# Properties predicted by machine learning for materials that may not exist

Sr2InSbSe5 (space group Cmc21), at 300 K by ML-r²SCAN+rVV10 -> % of heat-carrying phonon scattering from 4ph processes 11.8
TaMg2ScN4 (space group Pmn2_1), 300 K by ML-r2SCAN -> % of heat-carrying phonon scattering from 4ph processes 2.01
NaB3O5 (sodium triborate) (space group C2/c), 300 K by ML-r2SCAN -> % of heat-carrying phonon scattering from 4ph processes 17.6
CrSr2O4 (space group P2_1/c), 300 K by ML-r²SCAN+U -> % of heat-carrying phonon scattering from 4ph processes 17.7